P42/mnm TaO2(110) on C2/c Lu2SiO5(20-1) / ML-r²SCAN+rVV10 with HSE06 band edges (remark: this method failed a lab check) / n-type Schottky barrier height: 2.1 eV
amorphous SiO₂/HfO₂ with a mixed-oxide dipole layer (75% Ga, 25% Ca) / ML-r²SCAN (remark: a learned potential made the glass; this method failed a lab check; the HfO2 is largely crystalline) / ΔV_T: -0.21 V